Calculated results with some random noise added

Task: estimate the approximate HSE06 result for O on S's site next to a vacancy of W in 2H-WS2 (P63/mmc) (remark: O_S–v_W(-3) may not be converged).
Answer: transition level below conduction band (-2/-3) 0.13 eV

Q: What does approximate HSE06 give for La on Zr's site next to interstitial H in monoclinic ZrO2 (P21/c)?
A: The CBM-referenced depth of ε(0/-2) is 1.36 eV.

Q: What does approximate HSE06 give for a complex of the Mo monovacancy and Ta at a site normally held by Mo at nearest-neighbour separation in 2H-MoS2 (remark: Ta_Mo–v_Mo(-3) may not be converged)?
A: The -2/-3 thermodynamic level below the CBM is 0.62 eV.

Q: What does approximate HSE06 give for the Sr-on-Hf substitution directly beside Ta substituting for Hf in polar orthorhombic HfO2?
A: The transition level below conduction band (-1/-2) is 0.95 eV.

Task: estimate the approximate HSE06 result for F on O's site next to a vacancy of O in bixbyite Sc2O3.
Answer: transition level below conduction band (+2/+1) 1.28 eV

Q: What does approximate HSE06 give for the Bi_Si-Te_Si complex in diamond cubic Si?
A: The distance of the +3/+1 level below the conduction band is 1.11 eV.

Task: estimate the approximate HSE06 result for O in place of one As atom in zinc-blende GaAs (remark: the host may rearrange around O_As(-1)).
Answer: CBM-referenced depth of ε(+1/-1) 0.98 eV

Task: estimate the approximate HSE06 result for the Hf_Al-Y_Al complex in α-Al2O3 (remark: some electrons of Hf_Al–Y_Al(-2) may be the host's own).
Answer: charge transition level (-1/-2) below the conduction band minimum 0.49 eV

Task: estimate the approximate HSE06 result for Al in place of one Ge atom paired with substitutional F on the O sublattice in alpha-quartz GeO2.
Answer: CBM-referenced depth of ε(+1/0) 4.89 eV

Task: estimate the approximate HSE06 result for substitutional Cl on the Te site as a nearest neighbour of one H atom in an interstitial position in ZnTe (F-43m).
Answer: +2/0 transition level relative to the CBM (downward) 1.79 eV

Q: What does approximate HSE06 give for a vacant O site next to the Hf_Si substitutional defect in alpha-quartz SiO2 (P3221)?
A: The transition level below conduction band (0/-1) is 1.07 eV.